crystal, space group, case, functional, vacuum work function [eV]
AgGa₃Te₄, Cmmm, (010) surface plane, ML-RPBE, 4.44
SrPt3Ga2, Cmmm, (221) surface, ML-r2SCAN, 3.88